ML-r2SCAN meta-GGA gives titanium manganese antimonide (Ti2Mn3Sb) in #164 a formation energy of -0.22 eV/atom.
an ML model of the study of adsorption in HSE06+D4 (starting from r2SCAN's structures) gives the (112) surface plane of Mg-In-Ga compound MgIn9Ga2 in #123 an adsorption energy of H by HSE06+D4 of 0.30 eV.
an ML model of a dielectric-dependent hybrid with spin–orbit coupling gives the Sr0.5Ca0.5Zr0.75Hf0.25O3/SrTiO3 heterojunction grown on Ca0.5Pb0.5Sn0.5Ti0.5O3(001) (remark: this method failed a lab check) an electron barrier from the first layer into the second of -1.86 eV.
ML-r2SCAN meta-GGA predicts that the AlLa/a-ZrO2 interface (remark: a learned potential made the glass; this method failed a lab check) has an effective work function of 3.57 eV.